Surrogate-model predictions

SiS$_2$ (100) (Ibam) grown on Zn$_2$PN$_3$ (100) (Cmc2$_1$)
functional: surrogate r2SCAN+rVV10
separation work: 0.37 J/m^2

Ba$_4$Sb$_2$O (001) (I4/mmm) grown on CaTiO$_3$ (010) (Pnma)
functional: surrogate r2SCAN+rVV10
separation work: 0.96 J/m^2

NbB$_2$ (10$\bar{1}$1) (P6/mmm) grown on YNiSb (100) (F$\bar{4}$3m)
functional: surrogate r2SCAN+rVV10
remark: this method failed a lab check: work of separation
separation work: 2.41 J/m^2

I-42d CdGeAs2(101) on Pm-3m BaSnO3(110)
functional: surrogate r2SCAN+rVV10
separation work: 0.83 J/m^2

Pm-3m PrCd(111) on P-3m1 Li2CeN2(0001)
functional: surrogate r2SCAN+rVV10
remark: this method failed a lab check: work of separation
separation work: 1.25 J/m^2

Pt(001) on Nb2O5(110) (B-type pentoxide structure)
functional: surrogate r2SCAN+rVV10
remark: this method failed a lab check: a work of adhesion's change between two substrates
ideal work of separation (W$_{sep}$): 1.13 J/m^2

Sb (0001)–rhenium diboride-structured ReB$_2$ (11$\bar{2}$0) interface
functional: surrogate r2SCAN+rVV10
remark: this method has passed no lab check, and failed one on pairs that react
ideal work of separation (W$_{sep}$): 1.91 J/m^2

P4/mmm CuAu(001) on Cmcm SrSn(111)
functional: surrogate r2SCAN+rVV10
separation work: 2.07 J/m^2

P-6m2 MoP(10-10) on I4/mcm CuAl2(101)
functional: surrogate r2SCAN+rVV10
separation work: 2.12 J/m^2

Cd (0001)–Ti-ended 211 MAX-structured Ti$_2$SnC (0001) interface
functional: surrogate r2SCAN+rVV10
remark: this method has passed no lab check, and failed one on pairs that react
ideal work of separation (W$_{sep}$): 2.84 J/m^2

Hf (0001)–FeSi-structured RhSi (110) interface
functional: surrogate r2SCAN+rVV10
remark: this method has passed no lab check, and failed one on pairs that react
ideal work of separation (W$_{sep}$): 3.94 J/m^2

ScPt (111) (Pm$\bar{3}$m) grown on AlInAs$_2$ (100) (P$\bar{4}$m2) [zincblende (110)]
functional: surrogate r2SCAN+rVV10
remark: this method failed a lab check: work of separation
separation work: 1.91 J/m^2

NbSb$_2$ (10$\bar{1}$) (C2/m) grown on WN (10$\bar{1}$0) (P$\bar{6}$m2)
functional: surrogate r2SCAN+rVV10
separation work: 0.63 J/m^2

P6/mmm ScB2(10-11) on F-43m InSb(110)
functional: surrogate r2SCAN+rVV10
remark: this method failed a lab check: work of separation
separation work: 1.44 J/m^2

ZrSiS (001) (P4/nmm) grown on Ba$_2$ZnSb$_2$ (010) (Ibam)
functional: surrogate r2SCAN+rVV10
remark: this method failed a lab check: work of separation
separation work: 0.63 J/m^2

Ni (111)–MnP-structured PtSi (111) interface
functional: surrogate r2SCAN+rVV10
remark: this method has passed no lab check, and failed one on pairs that react
ideal work of separation (W$_{sep}$): 3.53 J/m^2

Li(110) on HfO2(210) (polar orthorhombic hafnia structure)
functional: surrogate r2SCAN+rVV10
remark: this method failed a lab check: a work of adhesion's change between two substrates
ideal work of separation (W$_{sep}$): 1.55 J/m^2

P-3m1 CaZn2P2(10-11) on Fm-3m Mg2Si(111)
functional: surrogate r2SCAN+rVV10
separation work: 0.93 J/m^2

P-42m AgIn5Se8(001) on P-4m2 AlInAs2(001) [zincblende (100)]
functional: surrogate r2SCAN+rVV10
separation work: 0.86 J/m^2

P (010) (Cmce) grown on BaAgSb (0001) (P6$_3$/mmc)
functional: surrogate r2SCAN+rVV10
separation work: 0.55 J/m^2

Pnnm InS(100) on Amm2 BaTiO3(100)
functional: surrogate r2SCAN+rVV10
separation work: 0.64 J/m^2

Cmce BaSiN2(010) on P-4m2 InGaSb2(100) [zincblende (110)]
functional: surrogate r2SCAN+rVV10
separation work: 0.43 J/m^2

Co$_2$MnSi (111) (Fm$\bar{3}$m) grown on BaPd (111) (Cmcm)
functional: surrogate r2SCAN+rVV10
separation work: 2.31 J/m^2

ScGe (111) (Cmcm) grown on HfS$_2$ (0001) (P$\bar{3}$m1)
functional: surrogate r2SCAN+rVV10
remark: this method failed a lab check: work of separation
separation work: 0.63 J/m^2